A fitted model's guesses for materials that may not exist

Cs2Ti(IO3)6 (space group R-3)
functional: ML-r2SCAN
hole mass: 5.6 m_e

(0001)-oriented K3Co6O11 surface (space group P-3m1)
functional: ML-r2SCAN
surface energy: 0.51 J/m²

Rb2Te3 (space group Pnma), F replacing Te
functional: ML-DD-RSH-CAM
remark: further charges may be stable
transition level above valence band (0/-1): 0.75 eV

hexagonal tantalum diboride (10-12)/orthorhombic BaB2Se6(001)
functional: ML-r2SCAN+rVV10 with HSE06 band edges
remark: this method failed a lab check
electron barrier: 1.28 eV